Provenance: each value below was estimated by a machine-learned model emulating the named method, and none was calculated or measured. Some random noise has been added.

Entry for a defect pair in SnO2 (P42/mnm) with an extra S atom between lattice sites next to a single Mn interstitial: ML-estimated HSE06 pair binding energy (energy of the isolated neutral defects minus that of the neutral pair) = 1.9 eV.
Note that the ML-estimated HSE06 defect-pair binding energy (all species neutral, positive for attraction) for a single S atom replacing O directly beside a single Ag interstitial in SnO (P4/nmm) is 0.4 eV.
We consider the nearest-neighbour pair of Cr at an interstitial site and one F atom in an interstitial position in Ga2O3, for which the ML-estimated HSE06 neutral-pair binding energy (positive when the pair is more stable than its separate neutral parts) is 3.74 eV.
Q: What is the ML-estimated HSE06 defect-pair binding energy (all species neutral, positive for attraction) for C on the O sublattice directly beside the As_O substitutional defect in rock-salt MgO? A: 1.1 eV.
If ML-estimated HSE06 is used for interstitial Cu adjacent to one Te atom in place of a host Se atom in WSe2 (P63/mmc), the resulting pair binding strength (energy by which the neutral pair lies below its separate neutral constituents) is 0.1 eV.
The value we adopt for the ML-estimated HSE06 defect-defect binding energy of substitutional Fe on the Ga site and a single Ga vacancy in adjacent positions in the In0.5Ga0.5As, with In and Ga in alternate (001) planes (the real alloy is mostly random) lattice (remark: all defects neutral) is 0.5 eV.
Question: For a single Ba atom replacing Sc immediately neighbouring a single Br atom replacing O in Sc2O3 (Ia-3), what is the association energy (energy released on pairing, with all species neutral) in ML-estimated HSE06? Answer: about 4.6 eV.
The predicted complex binding energy (sum of the two neutral formation energies minus that of the neutral pair) for Te on the O sublattice in the first coordination shell of an extra Ti atom between lattice sites in rutile TiO2, using ML-estimated HSE06, is -1.2 eV.
